Estimates from a network trained on simulations

With ML-r2SCAN meta-GGA, we obtain for the (001) Ga1 V2 Zn3 surface [Pmmn, no. 59] a specific surface energy of 1.36 J/m².
Calculations on RbF(100) on top of PbTe(110), fit 2 with ML-r²SCAN+rVV10 with HSE06 band edges yield a valence band offset of RbF with respect to PbTe of -3.97 eV.
Calculations on C<sub>22</sub>H<sub>18</sub>F<sub>4</sub>I<sub>2</sub>N<sub>2</sub>S<sub>2</sub> [P-1, no. 2] with ML-r²SCAN+rVV10 yield an effective mass of electrons of 5.1 m0.
Calculations on Al3 Ga1 Mg4 O16 Rh4 [C222<sub>1</sub>, no. 20] with ML-HSE06, on the structure from r²SCAN yield an electronic contribution to the dielectric constant of 4.24.
With ML-r²SCAN with hybrid band edges, we obtain for GaN covered by Ge<sub>0.6</sub>Nb<sub>0.4</sub>O<sub>2.2</sub> (remark: a learned potential made the glass; this method failed a lab check) a conduction-band offset ΔE<sub>c</sub> (barrier for electrons) of 1.20 eV.
Calculations on a-Sn–Sb–Se (13 at.% Sn, 12 at.% Sb and 75 at.% Se) with ML-r²SCAN+rVV10 (remark: a learned potential made the glass) yield a density ρ of 4.85 g/cm³.
With ML-HSE06 hybrid DFT, we obtain for the (211) surface of PbWO4 [I41/a] (from the bulk band edges) a valence band maximum below the vacuum level of 7.66 eV.
With ML-r²SCAN+rVV10, we obtain for a RuB<sub>2</sub>(110)/MgNb<sub>2</sub>O<sub>6</sub>(010) stack, fit 2 (remark: this method failed a lab check) a work of separation of 1.36 J/m².
Calculations on a chlorine atom occupying a selenium lattice site (Cl<sub>Se</sub>) in Cs1 Cu1 Se4 [P2<sub>1</sub>2<sub>1</sub>2<sub>1</sub>, no. 19] with ML-r²SCAN+rVV10 with HSE06 band edges (remark: further charges may be stable) yield a (0/+) CTL above the VBM of 0.52 eV.
Calculations on Rh dissolved in Ni at 450 K with ML-r2SCAN meta-GGA yield a free energy change per solute atom on segregation from the bulk to grain boundaries of -0.26 eV.
With ML-r²SCAN with HSE06 band edges, we obtain for a vanadium atom occupying a magnesium lattice site in wurtzite-derived Mg<sub>2</sub>PN<sub>3</sub> (remark: further charges may be stable) a (0/+) CTL above the VBM of 2.56 eV.
Calculations on a LaPd<sub>3</sub>(111) contact to LiNbO<sub>2</sub>(0001) with ML-r²SCAN+rVV10 with HSE06 band edges (remark: this method failed a lab check) yield a Schottky barrier Φ<sub>n</sub> of 2.00 eV.
With ML-r2SCAN meta-GGA, we obtain for B5 Ca2 Na1 O10 [P2<sub>1</sub>/m, no. 11] a static dielectric constant ε<sub>0</sub> of 7.3.
With ML-r2SCAN meta-GGA, we obtain for Nb4 Sb8 Sr1 [Cm, no. 8] a bulk modulus of 77 GPa.
With ML-r²SCAN+rVV10, we obtain for the (001) surface of ZrCo2Ge [P42/n] a specific surface energy of 2.28 J/m².
Calculations on the (11-2) Al1 Ba2 Ge4 Mn2 Ni1 surface [Cm, no. 8] with an ML model of the study of adsorption in HSE06 (starting from r²SCAN's structures) yield a HSE06 ΔE<sub>ads</sub>(O) of -1.11 eV.
Calculations on a praseodymium atom occupying a cadmium lattice site (Pr<sub>Cd</sub>) in Cd3 S2 Se1 [Fdd2, no. 43] (Δμ at the growth limit of lowest defect ΔH<sub>f</sub>) with ML-r²SCAN+rVV10 with HSE06 band edges (remark: further charges may be stable) yield a defect formation energy at mid-gap of 0.59 eV.
Calculations on a nitrogen atom occupying a tin lattice site (N<sub>Sn</sub>) in Cd2 Li4 S7 Se1 Sn2 [P1, no. 1] with ML-r²SCAN with HSE06 band edges (remark: further charges may be stable) yield a (-/0) CTL above the VBM of 1.98 eV.
Calculations on the (01-18) Ga4 P4 S1 Zn1 surface [R3m, no. 160] with ML-r2SCAN meta-GGA yield a valence band maximum below the vacuum level of 5.61 eV.
Calculations on Pm-3m HoHg(110) on P21/c NdPO4(001) with ML-r²SCAN+rVV10 (remark: this method failed a lab check) yield a work of separation of 1.36 J/m².
Calculations on a-Mo–W–Hf–N (42 at.% Mo, 41 at.% W, 7 at.% Hf and 10 at.% N) with ML-r2SCAN meta-GGA (remark: a learned potential made the glass) yield an energy of formation of 0.19 eV atom⁻¹.
With ML-r²SCAN+rVV10, we obtain for SnS monolayer supported on NiSi<sub>2</sub>(111) a rigid work of separation of 0.92 J/m².
Calculations on the (210) Ge5 Si9 Sn6 Ta4 Zr6 surface [P4/mmm, no. 123] with ML-RPBE yield an OH adsorption energy using the revised PBE functional of Hammer, Hansen and Nørskov of -1.24 eV.
With ML-r²SCAN+rVV10, we obtain for a HfN(100)/SnSe<sub>2</sub>(0001) stack (remark: this method failed a lab check) a work of separation of 2.06 J/m².